Output of a DFT surrogate for possibly hypothetical materials (not simulated directly):

With ML-r2SCAN meta-GGA, we obtain for Sn$_4$Se$_9$ (space group Pca2$_1$, orthorhombic) a r2SCAN electronic dielectric constant of 7.91.